InAs (100) with a LiH (100) overlayer by ML-r2SCAN+rVV10 with HSE06 band edges => band offset VBM(film) − VBM(substrate) -1.58 eV
CeP2Pd3 (space group P6/mmm), (10-11) facet by ML-DFT (r2SCAN) => electron work function 4.09 eV